Surrogate-model predictions

A complex of substitutional F on the O sublattice and substitutional Li on the Hf sublattice in monoclinic HfO2 was studied in ML-predicted HSE06 (remark: shallow levels aren't counted), where its E(+1/0) − E_VBM equals 0.82 eV.
Te at a site normally held by S paired with the Se_S substitutional defect at nearest-neighbour distance in bulk 2H-MoS2 was studied in ML-predicted HSE06, where its binding energy for Se_S(0) + Te_S(0) → Se_S–Te_S(0) equals -0.11 eV.
A complex of substitutional Be on the Al sublattice and P on the Al site in wurtzite AlN was studied in estimated HSE06 (remark: shallow levels aren't counted), where its -1/-3 thermodynamic level (from VBM) equals 5.39 eV.
A nearest-neighbor pair of Sr substituting for Zr and In at a Zr site in monoclinic ZrO2 (P21/c) was studied in ML-HSE06, where its Fermi-level-dependent binding energy at the host's own trapped hole's level equals 0.26 eV.
Niobium at a gallium site paired with a hydrogen interstitial in α-GaN was studied in ML-predicted HSE06, where its binding energy (positive if they attract) (Fermi level at the conduction band's bottom) equals 0.95 eV.
Within estimated HSE06, the Hf_Ga-I_O complex in beta-Ga2O3 (C2/m) is found to have a binding energy with pair and constituents neutral of -0.72 eV.
Within ML-estimated HSE06, a complex of Cl substituting for C and Sn in place of one Si atom in 4H-SiC is found to have a neutral-state association energy of 0.36 eV.
The nearest-neighbour configuration of Ge on the C sublattice and the F_i defect in diamond was studied in ML-predicted HSE06, where its binding energy (positive if they attract) (Fermi level at the valence band's top) equals 0.41 eV.
A complex of lanthanum at a zirconium site and substitutional sodium on the hafnium sublattice in HfZrO4 (Pc) (an ordered alloy) was studied in ML-HSE06 (remark: shallow levels aren't counted), where its location of ε(-1/-2) above the valence band edge equals 1.29 eV.
The Si_Cd-Ta_Cd pair in zinc-blende CdTe (F-43m) was studied in estimated HSE06, where its complex binding energy for total charge +3 equals -0.43 eV.
Within estimated HSE06, the nearest-neighbour pair of F substituting for Se and P on the Se sublattice in 2H-WSe2 (P63/mmc) (remark: shallow levels aren't counted) is found to have a transition level below conduction band (0/-1) of 0.2 eV.
A single C atom replacing Ga next to an interstitial Fe atom in zinc-blende GaSb was studied in ML-estimated HSE06, where its binding energy of the complex formed via C_Ga(+1) + Fe_i(0) → C_Ga–Fe_i(+1) equals 0.22 eV.
Within ML-r2SCAN, Co in interstitial configuration, q = +1 in AlAs (zinc-blende) is found to have a migration barrier of 0.64 eV.
Interstitially diffusing As carrying total charge +1 in TiO2 (anatase) was studied in surrogate r2SCAN, where its migration barrier equals 1.21 eV.
Within ML-estimated HSE06, a vacancy on the Si sublattice paired with a single N interstitial at nearest-neighbour distance in alpha-quartz SiO2 (P3221) is found to have a pair binding energy for a Fermi level at the valence band's top of 4.36 eV.
Within surrogate r2SCAN, Ni in interstitial configuration in the +1 charge state in HfSiO4 (I41/amd) (zircon-type) is found to have a kinetic barrier to long-range diffusion of 0.43 eV.
Within ML-HSE06, interstitial Mn with interstitial Fe as its nearest neighbour in cubic BAs (F-43m) is found to have a binding energy (positive if they attract) (Fermi level at mid-gap) of 0.6 eV.
Within ML-estimated HSE06, Si on the B site beside a Na atom occupying a B site in hexagonal BN is found to have a binding energy (positive if they attract) (Na_B(-2) + Si_B(0) → Na_B–Si_B(-2)) of 0.85 eV.
Within estimated HSE06, W on Zr's site next to a vacancy of O in zircon-type ZrSiO4 is found to have a binding energy (positive if they attract) (W_Zr(+1) + v_O(0) → W_Zr–v_O(+1)) of 1.11 eV.
Within ML-estimated r2SCAN, the interstitial In atom, q = +3 in LiTaO3 (rhombohedral) is found to have a migration barrier of 2.37 eV.
A complex of a copper atom occupying a scandium site and magnesium substituting for scandium in bixbyite Sc2O3 was studied in estimated HSE06 (remark: shallow levels aren't counted), where its transition level above valence band (-2/-3) equals 3.28 eV.
A Br atom occupying an As site paired with La on the Ga site in cubic GaAs was studied in estimated HSE06, where its fixed-charge binding energy (q = 0) equals 0.49 eV.
Within estimated HSE06, C on P's site next to interstitial H in zinc-blende GaP is found to have a binding energy (positive if they attract) (Fermi level at the valence band's top) of 1.5 eV.
Within ML-predicted HSE06, a nearest-neighbor pair of a Fe atom at an interstitial site and S replacing an O atom in α-Al2O3 is found to have a binding energy associated with S_O(+1) + Fe_i(+2) → S_O–Fe_i(+3) of 0.55 eV.
An interstitial Cl atom in the first coordination shell of one Y atom in place of a host Sn atom in litharge-type SnO was studied in ML-estimated HSE06, where its binding energy of the pair in charge state +2 equals 0.14 eV.
A single C interstitial paired with the Pd-on-Si substitution at nearest-neighbour distance in silicon was studied in ML-estimated HSE06 (remark: shallow levels aren't counted), where its transition level above valence band (+1/0) equals 0.18 eV.
Within surrogate HSE06, interstitial iron diffusion in Cu2O (Pn-3m) (cuprite, charge +3) is found to have a migration barrier of 0.6 eV.
Within ML-HSE06, the Be_In-F_i pair in bixbyite In2O3 (Ia-3) is found to have a binding energy (Fermi level at mid-gap) of 0.5 eV.
B on Al's site next to In on La's site in rhombohedral LaAlO3 (R-3c) was studied in ML-HSE06, where its binding energy for all-neutral constituents equals 0.17 eV.
Within ML-estimated HSE06, interstitial Be next to interstitial Li in quartz-type GeO2 is found to have a binding energy with pair and constituents neutral of 1.73 eV.
A nearest-neighbor pair of Mo replacing a Zn atom and Ba replacing a Zn atom in B4 ZnO was studied in ML-HSE06 (remark: shallow levels aren't counted), where its depth of the +2/+1 level below the CBM equals 0.65 eV.
Within estimated HSE06, a Ge atom occupying an In site beside F at a P site in zinc-blende InP is found to have a binding energy of the complex formed via F_P(0) + Ge_In(+1) → F_P–Ge_In(+1) of 0.77 eV.